A fitted model's guesses for possibly hypothetical materials (not first-principles results)

ordered In0.5Ga0.5S (space group #72), (011) surface by ML-DFT (r2SCAN) → valence band maximum below the vacuum level 5.58 eV
Na2(OH)I (space group P21/m), (001) surface by ML-DFT (r2SCAN) → valence band maximum below the vacuum level 5.88 eV
Ho3 O6 Sb1 (space group #148), (01-15) surface by ML-r²SCAN+rVV10 (remark: 4f levels left out) → valence band maximum below the vacuum level 4.36 eV
Cs2 Li2 O4 Sn1 (space group #2), (010) surface by ML-DFT (r2SCAN) → valence band maximum below the vacuum level 3.49 eV
NiGeSe3 (space group I4/mcm), (001) surface by ML-r²SCAN+D4 → valence band maximum below the vacuum level 5.55 eV
Na1 O6 Si2 Y1 (space group #14), (010) surface by ML-DFT (r2SCAN) → valence band maximum below the vacuum level 6.54 eV
F18 Mn7 (space group #2), (001) surface by ML-r²SCAN+U → valence band maximum below the vacuum level 7.04 eV
Ge1 K1 O4 Tm1 (space group #62), (103) surface by ML-DFT (r2SCAN) (remark: 4f levels left out) → valence band maximum below the vacuum level 5.57 eV
B1 Ba1 Be1 Li1 O4 (space group #159), (0001) surface by ML-r²SCAN+U → valence band maximum below the vacuum level 4.27 eV
Ca1 O3 Zr1 (space group #167), (11-23) surface by ML-DFT (r2SCAN) → valence band maximum below the vacuum level 5.90 eV
Bi2 Ge4 Se2 Te5 (space group #8), (310) surface by ML-r²SCAN+rVV10 → valence band maximum below the vacuum level 4.85 eV
Fe1 H3 Li1 (space group #221), (110) surface by ML-DFT (r2SCAN) → valence band maximum below the vacuum level 4.24 eV